Estimates for ideal, clean interfaces

film of marcasite-type NiSb₂(010) on hexagonal TaSi₂(10-10) | ML-estimated r²SCAN+rVV10 | interfacial work of separation: 2.28 J/m2
film of orthorhombic V₃B₄(001) on hexagonal MgB₂(0001) | ML-estimated r²SCAN+rVV10 | interfacial work of separation: 5.57 J/m2
R-3 YI3(0001) on Fm-3m LiBr(100) | ML-estimated r²SCAN+rVV10 | interfacial work of separation: 0.18 J/m2
film of trigonal Co₂AlSi₂(0001) on TaN(10-11) (P-6m2) | ML-estimated r²SCAN+rVV10 | interfacial work of separation: 3.58 J/m2
film of rhombohedral Zr₃O(10-11) on hexagonal Ti₂GaC(0001) | ML-estimated r²SCAN+rVV10 | interfacial work of separation: 3.01 J/m2
film of orthorhombic Ir₃Si₄(100) on hexagonal Cr₂AlC(0001) | ML-estimated r²SCAN+rVV10 | interfacial work of separation: 4.34 J/m2
P63/mmc Dy(10-11) on Fm-3m VN(100) | ML-estimated r²SCAN+rVV10 | interfacial work of separation: 2.88 J/m2
Im-3m W(111) on Pm-3m Ba3SnO(111) | ML-estimated r²SCAN+rVV10 | interfacial work of separation: 2.26 J/m2
film of cubic MgAg(100) on cubic CdS(100) | ML-estimated r²SCAN+rVV10 (remark: this method failed a lab check: work of separation) | interfacial work of separation: 1.52 J/m2
film of α-Ti₂Se(010) on orthorhombic BiVO₄(001) | ML-estimated r²SCAN+rVV10 (remark: this method failed a lab check: work of separation) | interfacial work of separation: 2.53 J/m2
film of FeSi-type PdGa(111) on orthorhombic CaSO₄(100) | ML-estimated r²SCAN+rVV10 (remark: this method failed a lab check: work of separation) | interfacial work of separation: 0.46 J/m2
film of orthorhombic CsPbBr₃(010) on tetragonal XeF₂(101) | ML-estimated r²SCAN+rVV10 | interfacial work of separation: 0.23 J/m2
film of cubic NdB₆(111) on hexagonal La(0001) | ML-estimated r²SCAN+rVV10 | interfacial work of separation: 2.19 J/m2
RuAl(110)/MgSiN₂(100) (β-NaFeO2 type) | ML-estimated r²SCAN+rVV10 (remark: this method failed its lab check) | interfacial work of separation: 2.22 J/m2
film of ferroelectric orthorhombic HfO₂(100) on tetragonal Ca₄As₂O(001) | ML-estimated r²SCAN+rVV10 | interfacial work of separation: 0.93 J/m2
film of trigonal La₂O₃(0001) on trigonal BeF₂(10-10) | ML-estimated r²SCAN+rVV10 | interfacial work of separation: 1.51 J/m2
film of B3 BeTe(100) on cubic MnSe(100) | ML-estimated r²SCAN+rVV10 | interfacial work of separation: 0.97 J/m2
film of orthorhombic CuSbS₂(001) on rhombohedral Cs₂O(0001) | ML-estimated r²SCAN+rVV10 | interfacial work of separation: 0.51 J/m2
P21212 Pd7Se4(010) on I41/a AgTcO4(112) | ML-estimated r²SCAN+rVV10 (remark: this method failed a lab check: work of separation) | interfacial work of separation: 0.78 J/m2
film of orthorhombic Zr₂Se(100) on orthorhombic Ba₂ZnSb₂(011) | ML-estimated r²SCAN+rVV10 (remark: this method failed a lab check: work of separation) | interfacial work of separation: 1.15 J/m2
film of cubic ZrMo₂(100) on orthorhombic antiperovskite Ba₃GeO(010) | ML-estimated r²SCAN+rVV10 (remark: this method failed a lab check: work of separation) | interfacial work of separation: 1.82 J/m2
P63/mmc Dy(10-11) on Fm-3m Mg2Ge(110) | ML-estimated r²SCAN+rVV10 (remark: this method failed a lab check: work of separation) | interfacial work of separation: 1.81 J/m2
R-3m HgIn(01-12) on I4/mmm Ba2ZrO4(001) | ML-estimated r²SCAN+rVV10 (remark: this method failed a lab check: work of separation) | interfacial work of separation: 0.76 J/m2
film of orthorhombic PtGe₂(110) on orthorhombic ScGe₂(021) | ML-estimated r²SCAN+rVV10 | interfacial work of separation: 1.77 J/m2
P212121 KAs(010) on Cmc21 Ag2GeS3(010) | ML-estimated r²SCAN+rVV10 | interfacial work of separation: 0.58 J/m2
film of hexagonal Ta₄AlC₃(0001) on CrB-type TaB(010) | ML-estimated r²SCAN+rVV10 | interfacial work of separation: 5.87 J/m2
film of CuAu-type NbIr(101) on cubic InP(111)A | ML-estimated r²SCAN+rVV10 (remark: this method failed a lab check: work of separation) | interfacial work of separation: 2.5 J/m2
Pm-3m RuAl(111) on R3m GeTe(11-20) | ML-estimated r²SCAN+rVV10 (remark: this method failed a lab check: work of separation) | interfacial work of separation: 3.52 J/m2
film of rock-salt ThGe(100) on hexagonal Sr(10-10) | ML-estimated r²SCAN+rVV10 | interfacial work of separation: 1.2 J/m2
film of FeB-type ZrGe(010) on rutile-type IrO₂(100) | ML-estimated r²SCAN+rVV10 | interfacial work of separation: 3.95 J/m2
Immm V3B4(001) on Im-3m Fe(110) | ML-estimated r²SCAN+rVV10 | interfacial work of separation: 5.09 J/m2
film of hexagonal SrPd₅(10-10) on cubic LaNi₂(111) | ML-estimated r²SCAN+rVV10 | interfacial work of separation: 4.01 J/m2